Machine-learning estimates, not calculations

Compound & Method & Remark & Ideal work of separation [J/m²] \\
\hline
face-centered cubic platinum(100)/cubic cesium auride (110) junction & ML-predicted r²SCAN+rVV10 & this method failed a lab check: work of separation & 1.67 \\
Fm-3m CaTe(100) on P4/mbm RbAlF4(001) & ML-predicted r²SCAN+rVV10 & - & 0.14 \\
Im-3m Mo(111) on R-3c InF3(0001) & ML-predicted r²SCAN+rVV10 & this method failed a lab check: work of separation & 1.58 \\
tetragonal hafnium dihydride (101)/cubic potassium magnesium fluoride (100) junction & ML-predicted r²SCAN+rVV10 & this method failed a lab check: work of separation & 0.61 \\
D019 trititanium aluminide (20-21)/tetragonal Pd4Se(100) junction & ML-predicted r²SCAN+rVV10 & - & 5.06 \\
cubic FeNi3(110)/hexagonal magnesium diboride (10-10) junction & ML-predicted r²SCAN+rVV10 & - & 5.87 \\
rhombohedral trinickel diselenide (10-11)/cubic titanium nitride (100) junction & ML-predicted r²SCAN+rVV10 & - & 1.35 \\
Rh(111) on NiSi(111) (MnP structure) & ML-predicted r²SCAN+rVV10 & this method has passed no lab check, and failed one on pairs that react & 4.7 \\
cubic rubidium auride (100)/orthorhombic perovskite barium titanate (100) junction & ML-predicted r²SCAN+rVV10 & - & 0.69 \\
Pm-3m MgPd(100) on Cmcm TiSi2(021) & ML-predicted r²SCAN+rVV10 & - & 3.32 \\
hexagonal aluminum diboride (0001)/orthorhombic lanthanum indate (110) junction & ML-predicted r²SCAN+rVV10 & this method failed a lab check: work of separation & 1.53 \\
orthorhombic Ir2Si(001)/rhombohedral calcium hexafluoroplatinate (01-12) junction & ML-predicted r²SCAN+rVV10 & this method failed a lab check: work of separation & 0.87 \\
hexagonal Ta2GaC(0001)/CsCl-type HoMg(100) junction & ML-predicted r²SCAN+rVV10 & - & 3.22 \\
tetragonal magnesium silicon arsenide (110)/tetragonal silver indium sulfide (110) junction & ML-predicted r²SCAN+rVV10 & - & 0.84 \\
cubic trivanadium silicide (100)/face-centered cubic gold(110) junction & ML-predicted r²SCAN+rVV10 & - & 3.54 \\
Ce(001) on SrSnO3(001) (orthorhombic perovskite structure) & ML-predicted r²SCAN+rVV10 & this method failed a lab check: a work of adhesion's change between two substrates & 3.69 \\
cubic scandium trialuminide (100)/indium monoselenide (0001) (P6_3/mmc) junction & ML-predicted r²SCAN+rVV10 & this method failed a lab check: work of separation & 0.67 \\
I-43m Pd16S7(110) on F-43m AgI(110) & ML-predicted r²SCAN+rVV10 & this method failed a lab check: work of separation & 1.13 \\
P6/mmm ZrB2(11-20) on Pm-3n Nb3Sn(100) & ML-predicted r²SCAN+rVV10 & - & 4.57 \\
MAX-phase Ti2GaN(0001)/trigonal Sb2Te(0001) junction & ML-predicted r²SCAN+rVV10 & - & 2.21 \\
hexagonal ZrNi3(10-11)/wurtzite-kesterite Ag2ZnSiS4(010) junction & ML-predicted r²SCAN+rVV10 & this method failed a lab check: work of separation & 2.22 \\
tetragonal zirconium dihydride (101)/cubic lanthanum tristannide (100) junction & ML-predicted r²SCAN+rVV10 & - & 1.51 \\
TiAl3-type NbGa3(001)/orthorhombic Zr2Se(100) junction & ML-predicted r²SCAN+rVV10 & - & 2.25 \\
cubic ruthenium aluminide (111)/rhombohedral MgPSe3(0001) junction & ML-predicted r²SCAN+rVV10 & this method failed a lab check: work of separation & 2.47 \\
P42/nmc HfO2(101) on Cmcm InI(001) & ML-predicted r²SCAN+rVV10 & - & 0.53 \\
cubic yttrium dodecaboride (111)/body-centered cubic tungsten(111) junction & ML-predicted r²SCAN+rVV10 & - & 5.41 \\
Fm-3m Fe3Al(111) on Fm-3m AgBr(100) & ML-predicted r²SCAN+rVV10 & this method failed a lab check: work of separation & 1.74 \\
Fm-3m K2Te(111) on P-3c1 Mg4Nb2O9(0001) & ML-predicted r²SCAN+rVV10 & - & 0.79 \\
B1 neodymium antimonide (100)/cubic strontium selenide (100) junction & ML-predicted r²SCAN+rVV10 & this method failed a lab check: work of separation & 0.97 \\
Pm-3m MgPd(111) on P63/mmc Ru(0001) & ML-predicted r²SCAN+rVV10 & - & 3.22 \\
tetragonal Rb2CaH4(001)/hexagonal SrCuAs(10-10) junction & ML-predicted r²SCAN+rVV10 & - & 0.75 \\
face-centered cubic gold(100)/skutterudite iridium triarsenide (100) junction & ML-predicted r²SCAN+rVV10 & this method failed a lab check: work of separation & 1.81 \\